Values estimated by a neural network for possibly hypothetical materials (not first-principles results).

- amorphous hafnium oxide–Ta3Mn interface: ML-r²SCAN (remark: a learned potential made the glass; this method failed a lab check) EWF 3.77 eV
- amorphous zirconia–Pd3W interface, with 2 O/nm² at the interface: ML-r²SCAN (remark: a learned potential made the glass; this method failed a lab check) EWF 4.63 eV
- amorphous zirconia–W3Al interface, with 7 O/nm² at the interface: ML-r²SCAN (remark: a learned potential made the glass; this method failed a lab check) EWF 4.07 eV
- largely disordered Sc3Ni on amorphous ZrO2: ML-r²SCAN (remark: a learned potential made the glass; this method failed a lab check) EWF 3.53 eV
- amorphous hafnium silicate–Ga3Mg interface: ML-r²SCAN (remark: a learned potential made the glass; this method failed a lab check) EWF 3.82 eV
- amorphous hafnium silicate–Ca3Zr interface: ML-r²SCAN (remark: a learned potential made the glass; this method failed a lab check) EWF 3.66 eV
- amorphous alumina–Sb3Ag interface: ML-r²SCAN (remark: a learned potential made the glass; this method failed a lab check) EWF 4.55 eV
- amorphous hafnium oxide–crystalline TaHfC2 interface, with 7 O/nm² at the interface: ML-r²SCAN (remark: a learned potential made the glass; this method failed a lab check) EWF 3.70 eV
- crystalline Mo3ZrC4 on amorphous HfSiO4 with 7 O/nm² between them: ML-r²SCAN (remark: a learned potential made the glass; this method failed a lab check) EWF 4.49 eV
- Al3Ga on amorphous HfO2: ML-r²SCAN (remark: a learned potential made the glass; this method failed a lab check) EWF 3.51 eV
- amorphous hafnium oxide–Os3Ti interface: ML-r²SCAN (remark: a learned potential made the glass; this method failed a lab check) EWF 4.14 eV
- crystalline La3Ru on amorphous ZrO2: ML-r²SCAN (remark: a learned potential made the glass; this method failed a lab check) EWF 3.52 eV
- crystalline Pd3Zr on amorphous HfSiO4: ML-r²SCAN (remark: a learned potential made the glass; this method failed a lab check) EWF 4.41 eV
- amorphous hafnium oxide–crystalline Ni3Ti interface, with 7 O/nm² at the interface: ML-r²SCAN (remark: a learned potential made the glass; this method failed a lab check) EWF 4.51 eV
- amorphous zirconia–crystalline Ni3Hf interface, with 7 O/nm² at the interface: ML-r²SCAN (remark: a learned potential made the glass; this method failed a lab check) EWF 4.07 eV
- amorphous alumina–crystalline AgAl interface: ML-r²SCAN (remark: a learned potential made the glass; this method failed a lab check) EWF 3.79 eV
- amorphous alumina–crystalline Nb3MoC4 interface, with 2 O/nm² at the interface: ML-r²SCAN (remark: a learned potential made the glass; this method failed a lab check) EWF 5.11 eV
- amorphous alumina–Lu3Si interface: ML-r²SCAN (remark: a learned potential made the glass; this method failed a lab check) EWF 3.39 eV
- amorphous alumina–largely disordered AlPt interface: ML-r²SCAN (remark: a learned potential made the glass; this method failed a lab check) EWF 4.23 eV
- amorphous zirconia–Pt3La interface, with 4.5 O/nm² at the interface: ML-r²SCAN (remark: a learned potential made the glass; this method failed a lab check) EWF 4.71 eV
- amorphous alumina–crystalline Ti3NbN4 interface, with 4.5 O/nm² at the interface: ML-r²SCAN (remark: a learned potential made the glass; this method failed a lab check) EWF 5.31 eV
- Zr3W on amorphous ZrO2: ML-r²SCAN (remark: a learned potential made the glass; this method failed a lab check) EWF 3.71 eV
- amorphous silica–AuZr interface: ML-r²SCAN (remark: a learned potential made the glass; this method failed a lab check) EWF 3.94 eV
- amorphous hafnium silicate–Pt3Ti interface: ML-r²SCAN (remark: a learned potential made the glass; this method failed a lab check) EWF 4.91 eV
- amorphous zirconia–crystalline NbTaN2 interface, with 2 O/nm² at the interface: ML-r²SCAN (remark: a learned potential made the glass; this method failed a lab check) EWF 4.03 eV
- amorphous hafnium oxide–Tl3Mg interface: ML-r²SCAN (remark: a learned potential made the glass; this method failed a lab check) EWF 3.51 eV
- amorphous hafnium oxide–Cr3Nb interface: ML-r²SCAN (remark: a learned potential made the glass; this method failed a lab check) EWF 3.84 eV
- CdPt on amorphous HfO2 with 4.5 O/nm² between them: ML-r²SCAN (remark: a learned potential made the glass; this method failed a lab check) EWF 5.40 eV
- CoLu on amorphous Al2O3: ML-r²SCAN (remark: a learned potential made the glass; this method failed a lab check) EWF 3.36 eV
- crystalline Mo3RuN4 on amorphous Al2O3 with 2 O/nm² between them: ML-r²SCAN (remark: a learned potential made the glass; this method failed a lab check) EWF 4.51 eV
- Mo3Ir on amorphous SiO2: ML-r²SCAN (remark: a learned potential made the glass; this method failed a lab check) EWF 4.19 eV
- amorphous hafnium oxide–SnCa interface: ML-r²SCAN (remark: a learned potential made the glass; this method failed a lab check) EWF 3.28 eV